Machine-learning estimates, not calculations

Compound & Symmetry & System & Method & Result \\
\hline
Hf0.5Zr0.5O2 in hafnia's polar orthorhombic form, with Hf and Zr in alternate (001) planes & - & nearest-neighbor pair of a Ti atom occupying a Zr site and Sr at a Hf site & ML-predicted HSE06 & neutral complex dissociation energy 0.61 eV \\
monoclinic HfO2 & P21/c & substitutional Fe on the Hf sublattice paired with a H interstitial & ML-estimated HSE06 & reaction energy gain for Fe_Hf(-1) + H_i(+1) → Fe_Hf–H_i(0) 0.56 eV \\